## film of hexagonal BN(0001) on Ca4P2O(001)
ML-r2SCAN+rVV10 results
minimum atom–atom distance between film and substrate: 3.02 Å